Cs3RaMg3Zn11P11 (I4/mmm) by ML-DFT-r2SCAN → static dielectric constant 18.9